Machine-learning estimates for known or invented materials (not calculations)

Compound; Functional; Remark; Hole barrier from the first layer into the second [eV]
GaAs/Ge0.9375Sn0.0625 on GaAs0.125P0.875(001); ML-HSE06+SOC; this method failed a lab check; -0.76
In0.5625Al0.375Ga0.0625As/Hg0.125Mg0.875Se on InSb(110); ML-HSE06+SOC; this method failed a lab check; 1.15
InₓAl₁₋ₓAs (x = 0.1875)/InₓAl₁₋ₓP (x = 0.5) interface, strained to GaAs₀.₇₅P₀.₂₅ (001); ML-HSE06+SOC; this method failed a lab check; 0.43
InₓGa₁₋ₓSb (x = 0.1875)/In₀.₆₂₅Al₀.₁₂₅Ga₀.₂₅As₀.₀₆₂₅P₀.₉₃₇₅ interface, strained to GaSb (001); ML-HSE06+SOC; this method failed a lab check; 0.78
InₓGa₁₋ₓP (x = 0.5)/AlₓGa₁₋ₓAs (x = 0.1875) interface, strained to GaAs (001); ML-HSE06+SOC; this method failed a lab check; -0.36
Si0.03125Ge0.96875/Si0.71875Ge0.28125 on InP(001); ML-HSE06+SOC; this method failed a lab check; 0.38
In₀.₂₅Ga₀.₇₅As₀.₁₂₅Sb₀.₈₇₅/AlAs₁₋ₓPₓ (x = 0.75) interface, strained to InP (001); ML-HSE06+SOC; this method failed a lab check; 1.41
In0.9375Al0.0625As0.875Sb0.125/In0.625Al0.375As on In0.25Al0.75As(001); ML-HSE06+SOC; this method failed a lab check; 0.47
InₓGa₁₋ₓP (x = 0.3125)/InP interface, strained to GaAs₀.₆₁P₀.₃₉ (001); ML-HSE06+SOC; this method failed a lab check; -0.25
InₓAl₁₋ₓAs (x = 0.0625)/Si₁₋ₓGeₓ (x = 0.96875) interface, strained to Ge (001); ML-HSE06+SOC; this method failed a lab check; -1.12
InₓGa₁₋ₓAs (x = 0.8125)/In₀.₁₈₇₅Al₀.₈₁₂₅As₀.₃₇₅Sb₀.₆₂₅ interface, strained to InAs (001); ML-HSE06+SOC; this method failed a lab check; -0.06
AlₓGa₁₋ₓN (x = 0.5)/In₀.₀₆₂₅Al₀.₃₁₂₅Ga₀.₆₂₅N interface, strained to GaN (0001); ML-HSE06+SOC; this method failed a lab check; -0.18
In₀.₃₇₅Ga₀.₆₂₅As₀.₄₃₇₅Sb₀.₅₆₂₅/InAs interface, strained to InP (001); ML-HSE06+SOC; this method failed a lab check; 0.46
GaP₁₋ₓSbₓ (x = 0.875)/In₀.₈₁₂₅Ga₀.₁₈₇₅As₀.₆₂₅Sb₀.₃₇₅ interface, strained to InP (110); ML-HSE06+SOC; this method failed a lab check; 0.10
InₓGa₁₋ₓAs (x = 0.125)/In₀.₅Al₀.₅As₀.₅P₀.₅ interface, strained to In₀.₁₂₅Ga₀.₈₇₅As (001); ML-HSE06+SOC; this method failed a lab check; 0.45
GaAs/In₀.₅₆₂₅Al₀.₄₃₇₅As₀.₇₅Sb₀.₂₅ interface, strained to GaAs (001); ML-HSE06+SOC; this method failed a lab check; -0.38
In₀.₁₈₇₅Ga₀.₈₁₂₅As₀.₁₈₇₅P₀.₈₁₂₅/Al₀.₂₅Ga₀.₇₅As₀.₀₆₂₅Sb₀.₉₃₇₅ interface, strained to GaSb (001); ML-HSE06+SOC; this method failed a lab check; -0.31
In₀.₂₅Al₀.₃₁₂₅Ga₀.₄₃₇₅N/AlₓGa₁₋ₓN (x = 0.5625) interface, strained to In₀.₀₆₂₅Ga₀.₉₃₇₅N (0001); ML-HSE06+SOC; this method failed a lab check; 0.30
InₓGa₁₋ₓAs (x = 0.5)/InₓAl₁₋ₓAs (x = 0.8125) interface, strained to GaSb (001); ML-HSE06+SOC; this method failed a lab check; 0.21
In₀.₅Ga₀.₅As₀.₉₃₇₅P₀.₀₆₂₅/Al₀.₁₈₇₅Ga₀.₈₁₂₅As₀.₃₁₂₅P₀.₆₈₇₅ interface, strained to InP (110); ML-HSE06+SOC; this method failed a lab check; 0.09
Hg₀.₅₆₂₅Cd₀.₄₃₇₅S₀.₇₅Se₀.₂₅/InₓAl₁₋ₓAs (x = 0.25) interface, strained to In₀.₁₈₇₅Al₀.₁₈₇₅Ga₀.₆₂₅As (110); ML-HSE06+SOC; this method failed a lab check; -0.29
GaAs/Al0.8125Ga0.1875As on Ge(110); ML-HSE06+SOC; this method failed a lab check; 0.48
ZnS0.75Se0.25/Si0.71875Ge0.28125 on Si0.5Ge0.5(001); ML-HSE06+SOC; this method failed a lab check; -1.22
InₓAl₁₋ₓAs (x = 0.6875)/Al₀.₇₅Ga₀.₂₅As₀.₅Sb₀.₅ interface, strained to Al₀.₃₇₅Ga₀.₆₂₅As (001); ML-HSE06+SOC; this method failed a lab check; -0.25
Zn₀.₇₅Mg₀.₂₅Se₀.₂₅Te₀.₇₅/GaAs₁₋ₓPₓ (x = 0.5) interface, strained to GaP (001); ML-HSE06+SOC; this method failed a lab check; 0.32
Mg₀.₀₆₂₅Cd₀.₀₆₂₅Zn₀.₈₇₅O/ZnO interface, strained to ZnO (10−10); ML-HSE06+SOC; this method failed a lab check; -0.02
InP/AlSb interface, strained to CdSe₀.₆₈₇₅Te₀.₃₁₂₅ (110); ML-HSE06+SOC; this method failed a lab check; -0.44
GaAs₁₋ₓPₓ (x = 0.5625)/In₀.₆₂₅Al₀.₃₇₅As₀.₆₈₇₅Sb₀.₃₁₂₅ interface, strained to InP (001); ML-HSE06+SOC; this method failed a lab check; -0.23
InAs₁₋ₓPₓ (x = 0.4375)/GaAs interface, strained to GaAs (001); ML-HSE06+SOC; this method failed a lab check; 0.11
InₓAl₁₋ₓN (x = 0.125)/AlₓGa₁₋ₓN (x = 0.375) interface, strained to GaN (0001); ML-HSE06+SOC; this method failed a lab check; -0.20
In₀.₁₈₇₅Al₀.₆₈₇₅Ga₀.₁₂₅As/AlAs₁₋ₓSbₓ (x = 0.4375) interface, strained to InP (001); ML-HSE06+SOC; this method failed a lab check; -0.21
Si₀.₂₅Ge₀.₇₁₈₇₅Sn₀.₀₃₁₂₅/Si₁₋ₓGeₓ (x = 0.5) interface, strained to GaAs (110); ML-HSE06+SOC; this method failed a lab check; 0.18